Rough figures, taken from calculations and perturbed at random

formula	symmetry	system	theory	remark	result
m-ZrO2	-	Cl_O-Ta_Zr pair	approximate HSE06	-	energy of the +1/0 transition above the valence band top 4.85 eV
zinc-blende InP	-	S occupying one P site adjacent to the Si_In substitutional defect	approximate HSE06	-	E(+2/+1) − E_VBM 1.15 eV
4H-SiC	-	Te_Si with a neighbouring V_Si with charge +1, unpaired electrons: 1	approximate r2SCAN	-	hopping barrier for long-range diffusion (within the (0 0 1) plane) 5.91 eV
GaAs	-	B atom at an interstitial site, q = +1, zinc-blende	approximate HSE06	-	hopping barrier for long-range diffusion (in all three dimensions) 1.18 eV
wurtzite GaN	-	vacancy on the Ga site paired with an extra, interstitial H atom	approximate HSE06	-	binding energy for E_F pinned at the conduction band's bottom 3.69 eV
La2O3	-	Ge(i) with charge 0, hexagonal	approximate HSE06	The lowest form's or the saddle's largest moves, in the smaller cell and then in HSE06, add up to over 0.8 Å, so HSE06's value is less sure	kinetic barrier to long-range diffusion (within the (0 0 1) plane) 0.81 eV
wurtzite AlN	P63mc	C on N's site next to Zr on Al's site	approximate HSE06	-	binding energy (positive if they attract) (C_N(-1) + Zr_Al(0) → C_N–Zr_Al(-1)) -0.08 eV
θ-Al2O3	-	Si_Al substitution	approximate HSE06	-	+1/-1 level, VBM-referenced 6.14 eV
Hf0.5Zr0.5O2 in hafnia's polar orthorhombic form, with Hf and Zr in alternate (001) planes	-	Y substituting for Hf next to a H_i interstitial	approximate HSE06	-	stabilization energy of the pair in Y_Hf(-1) + H_i(-1) → Y_Hf–H_i(-2) 0.74 eV
zinc-blende CdTe	-	substitutional Na on the Cd sublattice beside Ag substituting for Cd	approximate HSE06	-	binding energy (positive if they attract) (Ag_Cd(-1) + Na_Cd(-1) → Ag_Cd–Na_Cd(-2)) -0.63 eV
LaAlO3	R-3c	Ag on interstitial sites [+2], rhombohedral, unpaired electrons: 1	approximate r2SCAN	-	energy barrier for diffusion (excluding formation) (in all three dimensions) 1.76 eV
bixbyite In2O3	-	Mg substituting for In	approximate HSE06	-	0/-1 ionization level above the VBM 1.04 eV
2H-WSe2	P63/mmc	interstitial H next to Cl at a site normally held by Se	approximate HSE06	-	E_C − ε(0/-1) -0.21 eV
HfO2	Pca21	vacancy-assisted N on O sites (with V_O) carrying total charge +1, polar orthorhombic	approximate HSE06	-	migration barrier (along [0 0 1]) 0.97 eV
diamond cubic Si	Fd-3m	Ge on Si's site next to N on Si's site	approximate HSE06	-	complex binding energy with E_F at the conduction band's bottom -0.16 eV
Y2O3	Ia-3	Sb(i) in charge state -1, bixbyite	approximate r2SCAN	-	diffusion barrier (in all three dimensions) 1.75 eV